Surrogate-model predictions for materials that may not exist.

Within ML-r²SCAN, glassy Sn0.58Al0.28In0.14O1.79 (remark: a learned potential made the glass) is found to have an ε(0) of 13.4.
Within ML-r²SCAN, glassy Si0.79Ca0.21O1.79 (remark: a learned potential made the glass) is found to have an ε(0) of 5.69.
glassy zirconium gallium oxynitride (Zr0.55Ga0.45O0.53N0.83) was studied in ML-r²SCAN (remark: a learned potential made the glass), where its ε(0) equals 23.0.
glassy Zn0.84Al0.16O1.08 was studied in ML-r²SCAN (remark: a learned potential made the glass), where its ε(0) equals 11.3.
Within ML-r²SCAN, glassy In0.54Zn0.18W0.17Sn0.11O1.72 (remark: a learned potential made the glass) is found to have an ε(0) of 16.4.
glassy Zr0.66Hf0.19Al0.15O1.93 was studied in ML-r²SCAN (remark: a learned potential made the glass), where its ε(0) equals 20.9.
Within ML-r²SCAN, glassy silicon boron strontium aluminum oxynitride (Si0.47B0.24Sr0.24Al0.05O0.526N0.726) (remark: a learned potential made the glass) is found to have an ε(0) of 8.8.
Within ML-r²SCAN, amorphous SiSrOxNy (Si:Sr = 72:28, O:N = 95:5) (remark: a learned potential made the glass) is found to have an ε(0) of 7.00.
amorphous As44Si10Se46 was studied in ML-r²SCAN (remark: a learned potential made the glass), where its ε(0) equals 9.7.
Within ML-r²SCAN, glassy Hf0.38Si0.34Al0.28O1.86 (remark: a learned potential made the glass) is found to have an ε(0) of 9.7.
amorphous In60Si27W13 oxide was studied in ML-r²SCAN (remark: a learned potential made the glass), where its ε(0) equals 12.0.
glassy La0.62Zr0.27Mg0.11O1.58 was studied in ML-r²SCAN (remark: a learned potential made the glass), where its ε(0) equals 24.9.